crystal & symmetry & functional & remark & result \\
\hline
NiRhAg & P$\bar{3}$m1 & ML-r2SCAN meta-GGA & - & degree of spin polarization of the current 28 % \\
amorphous Ca59Al30Mo11 oxynitride with 18% N & - & ML-r2SCAN with HSE06's shift & a learned potential made the glass; this method failed a lab check & n (λ = 633 nm) 1.904 \\